# Learned estimates of DFT results for known or invented materials

We ran ML-r²SCAN on the (11-20) surface of hexagonal Na6AlAs3 (P63/m, no. 176) and found that its surface energy σ is 0.38 J/m².

We ran ML-r²SCAN+rVV10 on a-GeTeS (atomic ratio Ge:Te:S = 23:11:66) (remark: a learned potential made the glass) and found that its E is 13.4 GPa.

When trigonal Ac2DyGeSe2 (P-3, no. 147) is calculated with ML-r²SCAN, the ρ(300 K) is 44.0 μΩ cm.

When an amorphous SiO2–HfO2 dielectric stack incorporating a layer of Al–Po–O with cation fractions of 50% Al and 50% Po is calculated with ML-r²SCAN (remark: a learned potential made the glass; this method failed a lab check; the HfO2 is largely crystalline), the change in threshold voltage is -0.600 V.

When the (123) surface of orthorhombic Li6Zn18Cu5Pd15 (Immm, no. 71) is calculated with ML-LDA, the electron work function is 4.64 eV.

When Ni vacancy migration in cubic NiSe (Fm-3m, no. 225) (ion charge: 2, path: the easiest) is calculated with ML-HSE06 on a learned potential's paths, the migration energy barrier is 1.09 eV.

When In0.3125Al0.3125Ga0.375As0.5Sb0.5/Si on GaAs(001) is calculated with ML-HSE06 + spin-orbit coupling (remark: this method failed a lab check), the band offset VBM(first layer) − VBM(second layer) is 0.71 eV.

When Cd4Sb3W (P63mc) is calculated with ML-r²SCAN+rVV10, the predicted band gap Eg is 0.00 eV.

When SrGe(BO3)2 (R-3) is calculated with ML-r²SCAN, the mh* is 4.0 m_e.

When rhombohedral CaCN2 (R-3m, no. 166) is calculated with ML-r²SCANh, the static dielectric constant ε0 is 7.4.

When cubic Sr2Bi7I (P213, no. 198) is calculated with ML-r²SCAN, the predicted band gap Eg is 0.47 eV.

When rhombohedral Ni2AuZr4 (R-3m, no. 166) is calculated with ML-r²SCAN (remark: without LO-TO splitting), the highest Γ-point phonon frequency is 216 cm^-1.

We ran ML-r²SCAN+rVV10 with HSE06 band edges on a monoclinic HfZrO4(001) [ferroelectric hafnia (100)]/Sr3P2O8(01-12) heterostructure, lattice match 2 and found that its band offset VBM(film) − VBM(substrate) is 0.02 eV.

We ran ML-r²SCAN+rVV10 on CoSi2(110)/SnSe2(0001) (remark: this method failed a lab check) and found that its separation work is 1.27 J/m².

We ran ML-r²SCAN on the (0001) surface of trigonal TiAl7MoW2 (P-3m1, no. 164) and found that its electron work function is 4.18 eV.

When a LiI(110)/TiS2(0001) heterostructure is calculated with ML-r²SCAN+rVV10 with HSE06 band edges, the band offset VBM(film) − VBM(substrate) is -0.21 eV.

We ran ML-r²SCAN on monoclinic YSc3Ag6Bi2S12 (Cm, no. 8) and found that its static dielectric constant ε0 is 34.8.

We ran ML-r²SCAN+U+rVV10 on a neutral O vacancy defect in orthorhombic Ni4Ta2O9 (Pbcn, no. 60) (O-rich conditions) and found that its E_form is 5.19 eV.

We ran ML-r²SCAN+rVV10 on SnF3(100)/La2O2Te(103) (remark: this method failed a lab check) and found that its separation work is 0.87 J/m².

We ran ML-r²SCAN with HSE06 band edges on NbH2 on AlSb(001) (remark: this method failed a lab check) and found that its Schottky barrier Φn is 0.84 eV.

When HBO2 (P21/c) is calculated with ML-r²SCAN, the E_f is -1.97 eV atom⁻¹.

We ran ML-r²SCAN on orthorhombic Gd2Mg2O5 (Pnnm, no. 58) (remark: without LO-TO splitting) and found that its highest Γ-point phonon frequency is 671 cm^-1.

When monoclinic Ra15SrO4F24 (Cm, no. 8) is calculated with ML-PBE0, the E_f is -3.61 eV atom⁻¹.

When a-Sr–Al–Si–O (27.4 at.% Sr, 10.2 at.% Al, 6.6 at.% Si and 55.8 at.% O) is calculated with ML-r²SCAN (remark: a learned potential made the glass), the formation energy per atom (ΔEf) is -3.15 eV atom⁻¹.

When one mercury and one palladium atom with their lattice sites swapped in tetragonal HgPdI4 (I4/mcm, no. 140) (charge: 0) is calculated with ML-r²SCAN, the E_f (close antisite pair) is 0.99 eV.

We ran ML-r²SCAN on the (041) surface of orthorhombic Fe2Co5Ge (Pbam, no. 55) and found that its surface energy σ is 2.07 J/m².

We ran ML-r²SCAN on amorphous Si85Ru15 oxynitride with 10% N (remark: a learned potential made the glass) and found that its formation energy per atom (ΔEf) is -2.56 eV atom⁻¹.

We ran ML-r²SCAN on ScTiSbO6 (P42nm) and found that its mh* is 1.83 m_e.

We ran ML-r²SCAN on a-Si–Zr–O–N (22 at.% Si, 16.6 at.% Zr, 29.4 at.% O and 31.9 at.% N) (remark: a learned potential made the glass) and found that its static dielectric constant ε0 is 14.8.

We ran ML-r²SCAN on a-Si–B–Y–Nb–O (15.5 at.% Si, 8.1 at.% B, 7.4 at.% Y, 4.2 at.% Nb and 64.8 at.% O) (remark: a learned potential made the glass) and found that its static dielectric constant ε0 is 7.9.

We ran ML-HSE06 on the (131) surface of monoclinic Y4Sc2S9 (C2/m, no. 12) (from the bulk band edges) and found that its ionization potential is 6.13 eV.

We ran ML-r²SCAN+rVV10 with HSE06 band edges on Fm-3m KBr(100) on F-43m InSb(110) and found that its band offset VBM(film) − VBM(substrate) is -2.83 eV.